ML-HSE06+SOC gives InP/In0.75Al0.25As on ZnTe(110) (remark: this method failed a lab check) a conduction band offset (second layer relative to the first layer) of -0.04 eV.

ML-hybrid DFT (HSE06) predicts that Nd4Ce3TiO14 in R-3m (remark: 4f levels left out) has an estimated E_gap of 3.59 eV.